Wherever a method is named below, the value is a machine-learned estimate of what it would give, not a calculation or measurement. Some random noise has been added.

The estimated r2SCAN data give the energy of segregation (dopant at the optimal interface site minus dopant in the semiconductor) for a single Ru interstitial where CuAl2 (relaxed from COD 9012196) meets Si(001) (remark: an idealized interface) as about -2.7 eV.
Question: For Au at an interstitial site at the interface of Si(001) with an overlayer of amorphous Sc0.6La0.4O1.5 (remark: an idealized interface; a learned potential made the glass), what is the dopant segregation energy (best interface site relative to the semiconductor interior, negative if the interface is preferred) in estimated r2SCAN? Answer: -1.9 eV.
The segregation energy (negative when the best interface site is more stable than a site inside the semiconductor) obtained with estimated r2SCAN for Au on Si(001) with an extra F atom between lattice sites at the interface (remark: an idealized interface) is -0.3 eV.
The estimated r2SCAN interface segregation energy (referenced to the dopant inside the semiconductor, negative if the best interface site attracts it) for interstitial Ag in the interfacial region of IrSi (MnP type)/SiGe(110) (remark: an idealized interface) is -2.06 eV.
Evaluating the interface segregation energy for Mg on a host lattice site in the interfacial region of Ti3Rh5/Si(110) (remark: an idealized interface) with estimated r2SCAN gives -3.0 eV.
Density functional theory with estimated r2SCAN puts the segregation energy (minimum dopant energy over interface sites minus its energy within the semiconductor) for substitutional Bi at the interface between W and Si(111) (remark: an idealized interface) at -1.0 eV.
The value we adopt for the estimated r2SCAN segregation energy (dopant energy at the best interface site minus that inside the semiconductor) of Zn at a site normally held by Si at an interface site in the Nb3Rh/Si(001) stack (remark: an idealized interface) is about -1.9 eV.
At the estimated r2SCAN level, the segregation energy (best interface site versus semiconductor bulk, negative values favour pile-up) for the Ga-on-Ge substitution at the interface that Ge(001) forms with VRh (relaxed from COD 1523175) (remark: an idealized interface) is -0.9 eV.
Evaluating the segregation energy (dopant energy at the best interface site minus that inside the semiconductor) for the C interstitial at the interface of Ge(001) with an overlayer of LaSi2 (ThSi2 type) (remark: an idealized interface) with estimated r2SCAN gives about -2.7 eV.
Modelling a single O interstitial at the interface that Ge(001) forms with amorphous Al2Si2O7 (remark: an idealized interface; a learned potential made the glass) with estimated r2SCAN, one finds that the segregation energy (final minus initial energy as the dopant leaves the semiconductor interior for the best interface site) is about -0.63 eV.
Q: What is the estimated r2SCAN minimum segregation energy (interface minus semiconductor interior, at the most favourable site) for C at an interstitial site at the boundary between Si(111) and a film of Hf3Si2 (remark: an idealized interface)? A: about -2.6 eV.
If estimated r2SCAN is used for Au at an interstitial site at the buried interface of RhGe-covered SiGe(110) (remark: an idealized interface), the resulting dopant segregation energy (best interface site relative to the semiconductor interior, negative if the interface is preferred) is about -2.7 eV.
The estimated r2SCAN interfacial segregation energy for Al on a host lattice site at the interface of Ge(001) with an overlayer of Mo3Si (A15) (remark: an idealized interface) is -0.92 eV.
Turning to interstitial Cr sitting between the Cu (fcc) film and the Si(111) surface (remark: an idealized interface), the estimated r2SCAN solute segregation energy (energy with the dopant at its preferred interface site less that with it in the semiconductor) amounts to about -1.4 eV.
Method: estimated r2SCAN; property: dopant segregation energy (positive if the dopant prefers the semiconductor interior to every interface site); structure: the Bi_Si substitutional defect placed at the VRh3-on-SiGe(001) interface (remark: an idealized interface); value: -1.20 eV.
Note that the estimated r2SCAN segregation energy (negative when the best interface site is more stable than a site inside the semiconductor) for substitutional Bi on the Ge site at the interface that Ge(111) forms with Y3Si5 (AlB2 type with ordered vacancies) (remark: an idealized interface) is -1.1 eV.
For the minimum segregation energy (interface minus semiconductor interior, at the most favourable site) for the N-on-Si substitution in the interfacial region of Nb3Rh/Si(110) (remark: an idealized interface), the estimated r2SCAN value is -4.25 eV.
